* CaVO3 (space group C2/m): ML-r2SCAN+U band gap pressure coefficient -14 meV/GPa
* AsNO4 (space group P1): ML-r2SCAN meta-GGA band gap pressure coefficient -30 meV/GPa
* In9F15N3O (space group P-1): ML-r2SCAN+rVV10 band gap pressure coefficient 21 meV/GPa
* Zn2GeTiO6 (space group R3): ML-r2SCAN+U band gap pressure coefficient 11 meV/GPa
* HoTiO3 (space group Pnma): ML-r2SCAN+U (remark: 4f levels left out) band gap pressure coefficient -12 meV/GPa
* CuInZrSe2O (space group Cmcm): ML-r2SCAN meta-GGA band gap pressure coefficient -67 meV/GPa
* LiErMo2O8 (space group I-42m): ML-r2SCAN meta-GGA (remark: 4f levels left out) band gap pressure coefficient -9 meV/GPa
* CoSnV4O12 (space group C2): ML-r2SCAN+U band gap pressure coefficient -6 meV/GPa